Estimated by a model fitted to DFT

Fd-3m Ge(111) on I-42d CaGeN2(101) was studied in ML-r²SCAN+rVV10, where its separation work equals 1.6 J m⁻².

a film of CuPd(110) on Ta-terminated TaB2(0001) was studied in ML-r²SCAN+rVV10 (remark: this method has passed no lab check, and failed one on pairs that react), where its ideal work of separation (W_sep) equals 4.8 J m⁻².